formula & space group & theory & electronic polarizability volume [Å³ per formula unit] \\
\hline
Ca₃Cl₂Te₂S₄ & R3̄m & ML-r2SCAN and r2SCAN+rVV10 & 45.0 \\
beta-lithium boron nitride & - & ML-HSE06 & 6.07 \\